compound	functional	remark	work of separation (WoS) [J m⁻²]
Na(110) on B-ended Mo2B(001) (CuAl2 structure)	ML-r2SCAN+rVV10	this method failed a lab check	1.48
tin(100) on magnesium tungstate (010)	ML-r2SCAN+rVV10	this method failed a lab check	0.38